Formula & Space group & Case & Method & Remark & Result \\
\hline
lead(111) bonded to β-YF3-structured yttrium fluoride (001) & - & - & ML-r²SCAN+rVV10 with HSE06 band edges & - & φ$_{Bn}$ 4.2 eV \\
V$_{4}$Sn$_{5}$Sb$_{3}$ & P4mm & - & ML-r²SCAN & - & estimated energy gap 0.0 eV \\
CuGaS$_{2}$ & I$\bar{4}$2d & - & ML-r²SCAN & - & orientation-averaged linear expansion coefficient α(300 K) 9 ppm/°C \\
Sc$_{2}$Mg$_{2}$PdPt$_{2}$Zn & P4mm & - & ML-r²SCAN & - & Drude plasma frequency 5.4 eV \\
ScSbS$_{3}$ & P2$_{1}$/m & - & ML-r²SCAN+rVV10 & - & ε$_{s}$ 19 \\
AgNb$_{2}$O$_{4}$ & P3m1 & - & ML-HSE06 & - & estimated energy gap 0.0 eV \\
Ia$\bar{3}$ lanthanum oxide (110)/Pbcn dimolybdenum carbide (010) interface & - & - & ML-r²SCAN+rVV10 & this method failed a lab check & work of separation 2.1 J/m^2 \\
Li$_{3}$NiPd$_{12}$B$_{2}$ & Cm & - & ML-r²SCAN & - & estimated energy gap 0.0 eV \\
Y$_{4}$In$_{2}$O$_{9}$ & P$\bar{3}$c1 & - & ML-r²SCANh & - & estimated energy gap 4.9 eV \\
CaCu$_{3}$In$_{2}$ & Cmmm & - & ML-r²SCAN & - & B$_{0}$ 78 GPa \\
a-Si–La–O–N (33.7 at.% Si, 1.4 at.% La, 55.8 at.% O and 9.1 at.% N) & - & - & ML-r²SCAN & a learned potential made the glass & estimated electronic band gap taking tail states into account 3.7 eV \\
Ba$_{3}$P$_{2}$S$_{8}$ & P31m & temperature: 300 & ML-r²SCAN+rVV10 & - & isotope-pure κ$_{ph}$ at T = 300 K, averaged over directions (BTE, r2SCAN) 0.9 W/mK \\
K$_{2}$LiNiF$_{6}$ & C2/m & - & ML-r²SCAN+U & - & m$_{h}$* 8 m_e \\
a-ZrO$_{2}$ with a RhZn overlayer, interfacial oxygen 2 nm⁻² & - & - & ML-r²SCAN & a learned potential made the glass & work of separation with slabs frozen at the interface geometry 2.2 J/m^2 \\
Fm$\bar{3}$m ceria(111)/P$\bar{3}$m1 actinium oxide (0001) interface & - & - & ML-r²SCAN+rVV10 & this method failed a lab check & work of separation 2.1 J/m^2 \\
Y3CS & Pnma & - & ML-r²SCAN+rVV10 & - & ΔE$_{f}$ -1.2 eV per atom \\
K2MnNi9Ge5 & C2 & - & ML-r²SCAN & - & estimated energy gap 0.0 eV \\
ordered Al$_{0.25}$Ga$_{1.75}$Te$_{3}$ & P2$_{1}$2$_{1}$2 & gallium vacancy defect, growth conditions giving the lowest defect formation energy & ML-r²SCAN+rVV10 with HSE06 band edges & further charges may be stable & defect formation energy at mid-gap 1.0 eV \\
VIrRh & Pnma & - & ML-r²SCAN & - & Drude plasma frequency 3.5 eV \\
ruthenium aluminide (110) bonded to Ca-terminated orthorhombic perovskite-structured calcium titanate (010) & - & - & ML-r²SCAN+rVV10 with HSE06 band edges & - & φ$_{Bn}$ 0.8 eV \\
BaGa2O4 & P21/m & - & ML-r²SCAN & - & optical dielectric constant calculated with r2SCAN 3.7 \\
Na$_{4}$Lu$_{3}$SbO$_{11}$ & Cmcm & - & ML-r²SCAN & - & isotope-pure κ$_{ph}$ at T = 300 K, averaged over directions (BTE, r2SCAN) 3.2 W/mK \\
a-ScTeSe (atomic ratio Sc:Te:Se = 46:19:35) & - & - & an ML model of a learned potential & - & ρ$_{mass}$ 4.4 g cm⁻³ \\
V$_{3}$Pt on a zinc selenide (001) substrate & - & - & ML-r²SCAN & - & interfacial energy γ 1.2 J/m^2 \\
Nb3Sc on amorphous ZrO2 & - & - & ML-r²SCAN & a learned potential made the glass & work of separation with slabs frozen at the interface geometry 4.1 J/m^2 \\
(001)-oriented CsGe(HPO$_{4}$)(H$_{2}$PO$_{4}$)·H$_{2}$O surface & P$\bar{1}$ & from the bulk band edges & ML-r²SCAN & - & ionization potential 7.2 eV \\
Zr in Ni at 700 K & - & - & ML-r²SCAN & - & free energy of solute segregation to grain boundaries -1.1 eV \\
HfTaO$_{3}$N & P2$_{1}$ & - & ML-HSE06 & - & estimated energy gap 4.2 eV \\
(0001)-oriented KPt$_{2}$Te$_{3}$ surface & R$\bar{3}$m & from the bulk band edges & ML-HSE06 & - & ionization potential 3.7 eV \\
cobalt aluminide (110) bonded to rock salt-structured zirconium carbide (110) & - & - & ML-r²SCAN+rVV10 & this method failed a lab check & work of separation 3.8 J/m^2 \\
ZrSnI$_{2}$OF$_{4}$ & P$\bar{1}$ & - & ML-r²SCAN+rVV10 & without LO-TO splitting & maximum zone-center phonon frequency (no LO-TO splitting) 801 1/cm \\
cobalt aluminide (110) bonded to fluorite-structured ceria(111) & - & - & ML-r²SCAN+rVV10 & this method failed a lab check & work of separation 1.8 J/m^2 \\